- GeTc2O6 in P42/m: ML-r²SCAN shear modulus 109 GPa
- Na6Ta4Be3S6N4O26 in P-1: ML-r2SCAN+rVV10, averaged at 300 K mean hole mass 12.4 mₑ
- Rb3GdCl6 in P21/c: ML-HSE06 predicted band gap 6.41 eV
- Fm-3m TiN(100) on Fm-3m SrCl2(111): ML-r2SCAN+rVV10 with HSE06 band edges (remark: this method failed a lab check) electron barrier 1.24 eV
- Ho2Rh2Mo in Cmmm: ML-r2SCAN+rVV10 (remark: 4f levels left out) predicted band gap 0.00 eV
- Be3B13N15 in R3m: ML-r²SCAN predicted band gap 4.06 eV
- Zn2CdSb6Se12 in R3m: ML-HSE06 predicted band gap 0.83 eV
- two-layer SrI2O4: ML-r2SCAN+rVV10 (remark: this method failed a lab check) work of separation 0.457 J/m²
- Zn2CuPt3F18 in R-3, at 300 K: ML-r2SCAN+U isotopically pure lattice thermal conductivity 3.5 W/(m K)
- K2CeCu2S4 in C2/m: ML-r²SCAN static permittivity 13.4
- HfIr4Sn6 in I-42m: ML-r²SCAN bulk modulus 145 GPa
- a-S36Te36Ge14As14: ML-r2SCAN+rVV10 (remark: a learned potential made the glass) formation energy -0.06 eV/atom
- LaYBiO2 in I4mm: ML-r²SCAN shear modulus 31.5 GPa
- MgNiPdSn in F-43m, neutral Pd vacancy (VPd), Pd-rich: ML-r²SCAN defect formation energy 0.84 eV
- Bi-II, single selenium impurity atom: ML-r2SCAN+rVV10 heat of solution from its element -0.21 eV
- MoSc4Si in P2/m: ML-r²SCAN bulk modulus 81 GPa
- Fr2NaAs in P63/mmc: ML-r2SCAN+rVV10 mean electron mass 0.140 electron masses
- amorphous Si73Al27 oxynitride with 26% N: ML-r²SCAN (remark: a learned potential made the glass) formation energy -2.39 eV/atom
- LaLuO3/La0.5Y0.5Al0.25Sc0.75O3 on NaSbO3(001): an ML model of a dielectric-dependent hybrid+SOC (remark: this method failed a lab check) hole barrier from the first layer into the second 0.49 eV
- a-SiO2-Ta2O5-Al2O3 (molar ratio 54:26.3:19.7): ML-r²SCAN (remark: a learned potential made the glass) predicted gap with tail states 3.75 eV
- NaSbO3/K0.5Ag0.5Ta0.75Sb0.25O3 on LSAT(001): an ML model of a dielectric-dependent hybrid+SOC (remark: this method failed a lab check) hole barrier from the first layer into the second -1.05 eV
- ML WSSe (S side down)/ZrSiTe: ML-r2SCAN+rVV10 unrelaxed work of separation 0.28 J/m²
- ML GaSe/VTe2: ML-r2SCAN+rVV10 unrelaxed work of separation 0.25 J/m²
- HfSb7As16O48 in Cmcm: ML-r²SCAN plasma frequency 0.97 eV